# Output of a DFT surrogate for known or invented materials (not simulated directly)

When amorphous 49.1Al2O3·19La2O3·27.6SiO2·4.3Sc2O3 is calculated with an ML model of a learned potential, the density is 3.78 g/cm³.

When Sc2NiRuSb2 (scandium nickel ruthenium antimonide) (I-42d) is calculated with ML-DFT (r2SCAN) (remark: without LO-TO splitting), the top zone-centre optical mode is 254 cm-1.

When amorphous Ti45Al29Zr26 is calculated with ML-DFT (r2SCAN) (remark: a learned potential made the glass; the modulus is about 15% above a fully relaxed glass's), the Young's modulus is 103 GPa.

We ran ML-r²SCAN+rVV10 with HSE06 band edges on the Hf2S(10-10)/Bi2Se3(0001) contact (remark: this method failed a lab check) and found that its n-type SBH is -0.57 eV.